# Values estimated by a neural network for known or invented materials (not calculations)

crystal & space group & case & method & remark & formation energy with Fermi level in mid gap [eV] \\
\hline
MgPa2O6 & #15 & O_i, at the chemical potential limit most favorable to the defect & ML-r2SCAN with HSE06 band edges & further charges may be stable & 1.80 \\
ordered GaAs0.25P0.75 & #215 & Ni_Ga, at the chemical potential limit most favorable to the defect & ML-r2SCAN with HSE06 band edges & further charges may be stable & 1.31 \\